Estimates, from a fitted model

ML-estimated volume modulus [GPa]
BiSe4V = 39.7
Mg3Li = 30.5
gallium indium mercury telluride (Ga₁.₉In₀.₁HgTe₄) = 32.1
Co3AsMo3 = 261
InRuP = 151
NaFe2P2 = 63
Tc-Bi compound TcBi₆ = 40.2
Mn2SrC = 80
thulium magnesium hydride (TmMg₃H₉) = 54
Ba3VNiSbO9 = 116
Al-Fe-La compound Al₁₀Fe₂La = 98
TmO2 = 180
samarium cobalt nickel oxide (SmCo₀.₉Ni₀.₁O₂.₉₈₂) = 183
YGdO3 = 144
Ni4SiN4 = 211
barium cobalt oxide (BaCo₂O₄) = 98
LuPbAu2 = 99
gold palladium telluride (Au₀.₂₄Pd₀.₇₆Te₂) = 63
GeIn₄O₈ = 169
bismuth rhodium oxide (BiRhO₃) = 164
TiNi12 = 195
BaAu2C4N4 = 19.7
MnSiCu₂ = 125
strontium rhenium hydride (SrReH₉) = 26.5